| Formula | Space group | Theory | Electronic part of the relative permittivity (ε_el) |
|---|---|---|---|
| C₃H₇MnNO₆ | #33 | ML-r2SCAN+U | 2.46 |